However they are worded, all statements below give machine-learned estimates of the named method's results, not calculations or measurements. Some random noise has been added.

The pair dissociation energy (energy needed to split the neutral pair into isolated neutral defects) for the Cr_i defect with Sn occupying one Ga site as its nearest neighbour in InGaAs2 (P-4m2), according to estimated HSE06, is 0.15 eV.
Estimated r2SCAN interface segregation energy (referenced to the dopant inside the semiconductor, negative if the best interface site attracts it) for one Co atom in an interstitial position at the Y3Si5/SiGe(001) interface (remark: an idealized interface): about -1.3 eV.
According to estimated r2SCAN, the segregation energy per atom (most stable interface position minus a position inside the semiconductor) for the Ta/Si(110) interface with Ga on a host lattice site (remark: an idealized interface) equals about -1.0 eV.
In estimated HSE06, the binding energy (energy released when two neutral defects form a neutral pair) associated with the first-neighbour pair formed by a single Mn atom replacing Ge and Cl on the Ge sublattice in Ge is 1.5 eV.
Using estimated HSE06, we find that the neutral complex binding energy for Cr at an interstitial site adjacent to a single Ti atom replacing Sn in SnO2 is about 1.1 eV.
The estimated r2SCAN bulk-to-interface transfer energy (dopant energy at the best interface site minus that in the semiconductor) for C at an interstitial site at the boundary between Si(001) and a film of amorphous In0.8Nb0.2O1.7 (remark: an idealized interface; a learned potential made the glass) is about -2.8 eV.
Question: For the F_i defect directly beside a single B interstitial in zinc-blende ZnSe (remark: all defects neutral), what is the defect-defect binding energy in estimated HSE06? Answer: about 3.2 eV.
According to estimated r2SCAN, the relaxed work of separation (cost per unit area of detaching the film, with the impurity on the more favourable face) for the Mo(110)/A-type sesquioxide-type La2O3(0001) junction incorporating 13.1 atoms of Ti per square nanometre (remark: not checked against measurements) equals about 2.0 J/m2.
Property: binding energy (neutral pair relative to its separate neutral parts, positive if bound); system: the H interstitial with a single B atom replacing Si as its nearest neighbour in SiGe (F-43m); estimated HSE06 value: about 1.9 eV.
Estimated r2SCAN | one F atom in an interstitial position at the interface of Si(001) with an overlayer of amorphous Al0.6Nd0.4O1.5 (remark: an idealized interface; a learned potential made the glass) | interface segregation energy (lowest-energy interface site minus semiconductor bulk site) | -1.8 eV
What does estimated HSE06 give for the defect-pair binding energy (all species neutral, positive for attraction) of P occupying one O site immediately neighbouring substitutional Nb on the Y site in Y2O3 (Ia-3)? about 4.74 eV.
Property: cluster binding energy (isolated neutral vacancy and dopants minus the neutral cluster); system: a dopant-vacancy complex of composition AlCV in Si; estimated HSE06 value: about 1.77 eV.
Density functional theory with estimated HSE06 puts the pair stabilization energy (energy saved by combining two neutral defects into a neutral complex) for an extra C atom between lattice sites with the Cr_i defect as its nearest neighbour in zinc-blende GaAs at about 2.7 eV.
In estimated r2SCAN, the dopant segregation energy (positive if the dopant prefers the semiconductor interior to every interface site) associated with amorphous La2O3 on Si(001) with B on the Si sublattice at the interface (remark: an idealized interface; a learned potential made the glass) is -0.6 eV.
For the Pt2Ge (Fe2P type)/Ge(111) heterointerface hosting Se at a site normally held by Ge (remark: an idealized interface), the segregation energy (dopant energy at the best interface site minus that inside the semiconductor) at the estimated r2SCAN level of theory is -1.5 eV.
If estimated r2SCAN+rVV10 is used for W(110) deposited over F at a coverage of 0.17 ML on LaOBr(001) (matlockite structure) (remark: this method failed a lab check: a work of adhesion's change between two substrates), the resulting relaxed interfacial work of separation is 0.7 J/m².
System: an interface between IrO2 and Si(110) containing a single Sb atom replacing Si (remark: an idealized interface); functional: estimated r2SCAN; dopant segregation energy (positive if the dopant prefers the semiconductor interior to every interface site): about -1.3 eV.
